Machine-learning estimates, not calculations

At the surrogate r2SCAN+rVV10 level, monoclinic Nb2Se(001) on hexagonal Nb4AlC3(0001) shows an ideal work of separation (W_sep) of 2.61 J/m2.
According to surrogate r2SCAN+rVV10, fcc Cu(110) on cubic SrF2(111) (remark: this method failed a lab check: work of separation) has an ideal work of separation (W_sep) of 0.65 J/m2.
According to surrogate r2SCAN+rVV10, cubic TbHg(111) on rhombohedral LaAlO3(0001) (remark: this method failed a lab check: work of separation) has an ideal work of separation (W_sep) of 1.6 J/m2.
At the surrogate r2SCAN+rVV10 level, Pbca ZnSb(100) on I-42m Cu2CdSnS4(001) shows an ideal work of separation (W_sep) of 0.44 J/m2.
According to surrogate r2SCAN+rVV10, Pnma Sb2Se3(101) on F-43m ZnSe(110) has an ideal work of separation (W_sep) of 0.26 J/m2.
According to surrogate r2SCAN+rVV10, rhombohedral CaPtF6(11-20) on SiO2(101) (I-42d) has an ideal work of separation (W_sep) of 1.29 J/m2.
At the surrogate r2SCAN+rVV10 level, tetragonal Zr5Te4(110) on orthorhombic Nb2C(100) shows an ideal work of separation (W_sep) of 2.21 J/m2.
According to surrogate r2SCAN+rVV10, tetragonal TaP(101) on orthorhombic GeS(100) (remark: this method failed a lab check: work of separation) has an ideal work of separation (W_sep) of 0.88 J/m2.
According to surrogate r2SCAN+rVV10, rhombohedral RbSmS2(0001) on rhombohedral NaYS2(0001) has an ideal work of separation (W_sep) of 1.21 J/m2.
According to surrogate r2SCAN+rVV10, cubic ScSe(100) on cubic Laves phase YRh2(111) has an ideal work of separation (W_sep) of 2.07 J/m2.
At the surrogate r2SCAN+rVV10 level, hexagonal NbAu2(10-10) on rhombohedral KErS2(10-14) (remark: this method failed a lab check: work of separation) shows an ideal work of separation (W_sep) of 1.65 J/m2.
At the surrogate r2SCAN+rVV10 level, Zr(0001) on RhSi(001) (FeSi structure) (remark: this method has passed no lab check, and failed one on pairs that react) shows a separation work of 3.97 J/m2.
According to surrogate r2SCAN+rVV10, P4/nmm Ta2Se(001) on P63/mmc Pm(0001) has an ideal work of separation (W_sep) of 1.51 J/m2.
According to surrogate r2SCAN+rVV10, Fm-3m TaN(100) on Pm-3m Ba3SnO(110) has an ideal work of separation (W_sep) of 0.68 J/m2.
According to surrogate r2SCAN+rVV10, cubic ScAl3(100) on tetragonal BaNb4O6(001) has an ideal work of separation (W_sep) of 2.25 J/m2.
According to surrogate r2SCAN+rVV10, cubic ZnTe(110) on orthorhombic Rh2S3(010) has an ideal work of separation (W_sep) of 0.96 J/m2.